Surrogate-model predictions

At the estimated r2SCAN+rVV10 level, cubic LaSb (100) on hexagonal ZrB2 (0001) shows a W_sep of 2.26 J m⁻². At the estimated r2SCAN+rVV10 level, cubic LiTl (100) on orthorhombic Cu3Ge (100) shows a W_sep of 1.57 J m⁻². At the estimated r2SCAN+rVV10 level, I4/mmm Pt2Si(101) on Cmcm YGe3(021) shows a W_sep of 2.3 J m⁻². At the estimated r2SCAN+rVV10 level, Pbcn FeAl3Si2(100) on Pnnm RuSb2(010) (remark: this method failed a lab check: work of separation) shows a W_sep of 2.08 J m⁻². According to estimated r2SCAN+rVV10, Imm2 Cu2SnTe3(121) on R-3m RbSmS2(11-20) (remark: this method failed a lab check: work of separation) has a W_sep of 0.63 J m⁻². At the estimated r2SCAN+rVV10 level, tetragonal MnAl (001) on hexagonal AuSn (10-11) shows a W_sep of 2.69 J m⁻². At the estimated r2SCAN+rVV10 level, trigonal PdTe2 (0001) on trigonal Co2AlSi2 (0001) shows a W_sep of 1.31 J m⁻². According to estimated r2SCAN+rVV10, tetragonal MoSi2 (001) on cubic Ge (100) (remark: this method failed a lab check: work of separation) has a W_sep of 1.88 J m⁻².